| Compound | Symmetry | System | Functional | Remark | Result |
|---|---|---|---|---|---|
| Ca2ZnNiO4 | P2/c, monoclinic | - | ML-r2SCAN+U | - | predicted electronic band gap 3.47 eV |
| Mg5Zn2 | Ibam, orthorhombic | - | ML-r2SCAN meta-GGA | - | predicted electronic band gap 0.00 eV |
| Al2Br3 | P2_1/c, monoclinic | - | ML-r2SCAN+rVV10 | - | conduction-band effective mass 1.74 m_0 |
| Zn2PSe4N3F8 | P2_1/c, monoclinic | (1 0 -1) surface | ML-r2SCAN+rVV10 | - | surface energy 0.30 J/m² |
| Pm-3m ScRh3(111) on F-43m CdTe(110) | - | - | ML-r2SCAN+rVV10 with HSE06 band edges | this method failed a lab check | n-type Schottky barrier height 0.01 eV |
| CuHfO3 | P63/mmc | - | ML-r2SCAN+U | - | α_V/3 at 300 K 5.5 10⁻⁶/K |
| Cs2GaAlTe4 | C2/c | Te on Al's site | ML-HSE06 hybrid DFT | further charges may be stable | trap level E_t − E_v (0/+) 0.69 eV |
| BeSiAs2 | I-42d | Al on Be's site | ML-r2SCAN with HSE06 band edges | further charges may be stable | trap level E_t − E_v (0/+) 1.60 eV |